Surrogate-model predictions

{"compound": "P-62m Pd2Ge(11-21) on Pm-3m SrTl(111)", "method": "ML-predicted r2SCAN+rVV10", "W_sep [J/m²]": 1.9}
{"compound": "ZrTe(10-10) with a Pt2Si3(0001) overlayer", "method": "ML-predicted r2SCAN+rVV10", "W_sep [J/m²]": 1.26}
{"compound": "Cu3Ge(100) with a Sr(10-10) overlayer", "method": "ML-predicted r2SCAN+rVV10", "W_sep [J/m²]": 1.77}
{"compound": "La(111)/Mo2N(100) (anti-anatase structure) stack", "method": "ML-predicted r2SCAN+rVV10", "remark": "this method has passed no lab check, and failed one on pairs that react", "W_sep [J/m²]": 2.56}
{"compound": "NaCl(100) with an Ag2SO4(011) overlayer", "method": "ML-predicted r2SCAN+rVV10", "W_sep [J/m²]": 0.55}
{"compound": "Sb2Te(0001) with an Y2C(0001) overlayer", "method": "ML-predicted r2SCAN+rVV10", "W_sep [J/m²]": 1.99}
{"compound": "cubic ZrO2(111) with a KLaO2(10-14) overlayer", "method": "ML-predicted r2SCAN+rVV10", "W_sep [J/m²]": 0.61}
{"compound": "hexagonal C(0001) with a Sb(0001) overlayer", "method": "ML-predicted r2SCAN+rVV10", "W_sep [J/m²]": 0.25}
{"compound": "Ag(111)/Sc-terminated ScB2(0001) (aluminium diboride structure) stack", "method": "ML-predicted r2SCAN+rVV10", "remark": "this method has passed no lab check, and failed one on pairs that react", "W_sep [J/m²]": 2.75}
{"compound": "KBr(100) with a Cu(100) overlayer", "method": "ML-predicted r2SCAN+rVV10", "remark": "this method failed a lab check: work of separation", "W_sep [J/m²]": 0.39}
{"compound": "Fm-3m ScSb(100) on I41/amd ZrSiO4(110)", "method": "ML-predicted r2SCAN+rVV10", "remark": "this method failed a lab check: work of separation", "W_sep [J/m²]": 0.61}
{"compound": "P-62m Pd2Ge(10-10) on P21/c TaON(111)", "method": "ML-predicted r2SCAN+rVV10", "remark": "this method failed a lab check: work of separation", "W_sep [J/m²]": 1.56}